Approximate values: calculated results with some random noise added.

For the segregation energy per defect of the Cu Σ5(310) GB with interstitial C (site 2), substitutional S (loose site) and a vacancy (tight site), approximate r2SCAN (Ansatz, relaxing) yields about -0.74 eV.
For the segregation energy per defect for a Σ5(310) boundary in molybdenum decorated with N in interstice 1, O in interstice 2 and C in place of the tight-site host atom, the approximate r2SCAN (Ansatz, on a learned potential's structure, mesh ang: 32) value is about -1.95 eV.
The predicted segregation energy per defect for a (10-11) boundary between ruthenium grains with C inserted in cavity 1 and O in cavity 3, using approximate r2SCAN, is about -0.8 eV.
With approximate r2SCAN (VASP, on a learned potential's structure, cutoff ev: 450, mesh ang: 32, semicore: True), the segregation energy per defect for a Σ17(530) grain boundary in molybdenum containing an interstitial oxygen impurity at site 2 is -2.18 eV.
Q: What is the approximate r2SCAN segregation energy per defect for a Σ27(115) grain boundary in Cu with C in hole 1, in a 2-fold cell? A: about -1.34 eV.
Within approximate r2SCAN, the segregation energy per defect for the ruthenium (10-11) grain boundary co-doped with carbon (interstitial site 3) and sulfur (tight substitutional site) comes to about -0.7 eV.
Here the segregation energy per defect for a Σ17(223) grain boundary in Cu, second form, with S for its roomy atom is given by approximate r2SCAN as about -0.68 eV.
For a Σ5(210) GB in Cu with interstitial C at site 2, approximate r2SCAN gives the segregation energy per defect as about -0.80 eV.
Evaluating the segregation energy per defect for a Σ3(111) grain boundary in Mo with O in hole 1 and S in hole 3 and its roomy atom taken out with approximate r2SCAN (Ansatz, on a learned potential's structure, mesh ang: 32) gives about -2.3 eV.
In this work, the segregation energy per defect for a Cu Σ3(111) grain boundary with vacancies at both the loose site and the tight site (4-fold supercell) at the approximate r2SCAN (Ansatz, relaxing) level is 0.1 eV.
Note on a Σ3(112) grain boundary in W with H at interstitial site 3 and substitutional P at the tight site: segregation energy per defect with approximate r2SCAN (VASP, on a learned potential's structure, cutoff ev: 450, mesh ang: 32, semicore: True) is about -0.56 eV.
The value we adopt for the approximate r2SCAN segregation energy per defect of a Σ5(310) Mo grain boundary with P at interstitial site 1 and Cl at the loose substitutional site is -2.04 eV.
Within approximate r2SCAN, the segregation energy per defect for a Σ9(114) grain boundary in Co, second form, with F in hole 1 and F in hole 3 comes to -1.8 eV.
The predicted segregation energy per defect for the Cu Σ9(221) GB with two O interstitials (sites 1 and 2) and one substitutional O atom (compressed site), using approximate r2SCAN, is -0.7 eV.
Checked the approximate HSE06 (Ansatz, on a learned potential's structure, coarse mesh) segregation energy per defect for a Σ9(114) grain boundary in W, second form, with Cl for its roomy atom and got -2.8 eV.
